Estimates from a network trained on simulations (not simulated directly).

Formula; Symmetry; Case; Theory; Remark; Result
NiGe3; P21, monoclinic; -; ML-r2SCAN; -; average linear thermal expansivity at T = 300 K 13 10⁻⁶/K
UTiAl3Ni3Ge9; P6/m; (10-10) surface; ML-r2SCAN; -; surface energy σ 1.1 J m-2
ZnAl2S4; Fd-3m; Cr on Al's site; ML-r²SCAN with HSE06 band edges; further charges may be stable; (0/-1) CTL above the VBM 2.7 eV
Ca2PdSn6; Amm2, orthorhombic; -; ML-r2SCAN; -; E_f -0.4 eV per atom
Au3BSe4; I-42m; (102) surface; ML-r²SCAN+D4; -; vacuum work function 5.5 eV
Mg31TiO32 (210); Pm-3m, cubic; -; ML-r2SCAN; -; E_vac − E_VBM 2.1 eV
Ba; Fm-3m, cubic; Ge in dilute solid solution; ML-r2SCAN; -; solution energy relative to the elemental solute -0.7 eV
Ge (111) covered by V2AlC; -; -; ML-r²SCAN with HSE06 band edges; this method failed a lab check; n-type SBH 0.6 eV
NaCu3TiSe4; P-43m; Se on Cu's site; ML-HSE06; further charges may be stable; (0/-1) CTL above the VBM 0.9 eV
Cs3ThF7 (20-1); Cm, monoclinic; -; an ML model of the study of adsorption in HSE06+D4 (starting from r²SCAN's structures); -; HSE06-D4 adsorption energy of CO -0.3 eV
O-terminated diamond (001) covered by PtGe; -; -; ML-r²SCAN with HSE06 band edges; this method failed a lab check; n-type SBH 3.1 eV
MnNb3Mo4Ir24; P-6m2, hexagonal; -; ML-r2SCAN; -; B_0 339 GPa
Ca2Cu2SnS5; C2/m, monoclinic; -; ML-r²SCAN+rVV10; -; E_f -1.2 eV per atom
Bi3Hf/a-HfO2; -; -; ML-r2SCAN; "a learned potential made the glass; this method failed a lab check"; effective work function 3.8 eV
palladium containing dissolved titanium at 750 kelvin; -; -; ML-r2SCAN; -; grain boundary segregation free energy 0.0 eV
PbMg4O8; I4/m; -; ML-r²SCAN+U; -; B_0 123 GPa
Ni3Ca/a-HfSiO4; -; -; ML-r2SCAN; "a learned potential made the glass; this method failed a lab check"; effective work function 3.8 eV
C13H12O6; P21, monoclinic; -; ML-HSE06; -; predicted bandgap 4.3 eV
CuZnO2 (01-12); R-3m, rhombohedral; -; ML-BEEF-vdW, on RPBE's structures; -; adsorption energy ΔE_S calculated with the BEEF-vdW functional 0.7 eV
Zn6Cu3Mo2Pd6W; Imm2, orthorhombic; neutral vacancy on the copper sublattice, Cu-rich conditions; ML-r2SCAN; -; defect formation energy 1.1 eV
BiYO3 (010); Cc, monoclinic; -; ML-r²SCAN+U; -; surface energy σ 0.8 J m-2
junction between InGaSb (In content 25%) and In0.375Al0.625As0.625Sb0.375, (001) orientation, at the in-plane lattice constant of In0.125Al0.875Sb; -; -; ML-HSE06 + SOC; this method failed a lab check; conduction band offset of In0.375Al0.625As0.625Sb0.375 with respect to In0.25Ga0.75Sb 0.1 eV
Ti9Fe3RuPt12Rh; P4/mmm, tetragonal; -; ML-r2SCAN; -; predicted bandgap 0.0 eV
NaHF2; I4/mcm, tetragonal; -; ML-r2SCAN; -; high-frequency dielectric constant ε_∞ (r2SCAN) 1.9